Estimated by a model fitted to DFT

| Formula | Symmetry | Case | Functional | Result |
|---|---|---|---|---|
| rutile (titanium dioxide) | - | Cu_Ti–Nb_Ti complex | surrogate HSE06 | Eb for (Cu_Ti-Nb_Ti)²⁺ from Cu_Ti¹⁺ + Nb_Ti¹⁺ (positive if bound) 0.09 eV |
| alpha-SnO | P4/nmm | In on Sn's site next to P on Sn's site | ML-estimated HSE06 | Eb for (In_Sn-P_Sn)⁰ from In_Sn¹⁻ + P_Sn¹⁺ (positive if bound) 0.34 eV |
| α-gallium nitride | - | Al_Ga–Y_Ga complex | ML-predicted HSE06 | Eb for Fermi level in the middle of the gap (positive if bound) 0.03 eV |
| baddeleyite-type hafnium oxide | - | Ag_Hf–Sr_Hf complex | surrogate HSE06 | Eb for (Ag_Hf-Sr_Hf)⁵⁻ from Ag_Hf³⁻ + Sr_Hf²⁻ (positive if bound) -0.94 eV |
| 2H-aluminum nitride | - | C_Al–Zn_Al complex | ML-HSE06 | Eb for (C_Al-Zn_Al)⁴⁻ from C_Al³⁻ + Zn_Al¹⁻ (positive if bound) -0.96 eV |
| carbon | Fd-3m, #227 | B_C–Lu_C complex | surrogate HSE06 | Eb for neutral defects (positive if bound) 3.52 eV |
| cubic yttrium oxide | Ia-3, #206 | Ge_Y–Beᵢ complex | ML-predicted HSE06 | Eb for neutral defects (positive if bound) 2.83 eV |
| A-type lanthanum oxide | - | Mn_La–Y_La complex | ML-estimated HSE06 | Eb for neutral defects (positive if bound) 0.18 eV |
| sapphire (alumina) | - | C_O–Liᵢ complex | surrogate HSE06 | Eb for Fermi level at the conduction band minimum (positive if bound) 1.03 eV |
| β-gallium oxide | - | N_O–Feᵢ complex | surrogate HSE06 | Eb for (N_O-Feᵢ)⁰ from N_O¹⁻ + Feᵢ¹⁺ (positive if bound) 0.66 eV |
| zinc-blende silicon carbide | - | V_C–Feᵢ complex | ML-HSE06 | Eb for (V_C-Feᵢ)¹⁺ from V_C⁰ + Feᵢ¹⁺ (positive if bound) 2.31 eV |
| rutile tin dioxide | P4₂/mnm, #136 | Mg_Sn–Sc_Sn complex | ML-estimated HSE06 | Eb for neutral defects (positive if bound) 1.23 eV |
| diamond cubic silicon | - | F_Si–Siᵢ complex | surrogate HSE06 | Eb for neutral defects (positive if bound) 4.17 eV |
| CuAu-type In₀.₅Ga₀.₅As | - | Hᵢ–Naᵢ complex, ordered alloy | ML-HSE06 | Eb for neutral defects (positive if bound) 0.02 eV |
| monoclinic zirconia | P2₁/c, #14 | Ge_Zr–Nᵢ complex | ML-predicted HSE06 | Eb for (Ge_Zr-Nᵢ)³⁺ from Ge_Zr⁰ + Nᵢ³⁺ (positive if bound) 1.43 eV |
| bixbyite indium oxide | - | Hf_In–Se_O complex | ML-predicted HSE06 | Eb for neutral defects (positive if bound) -0.17 eV |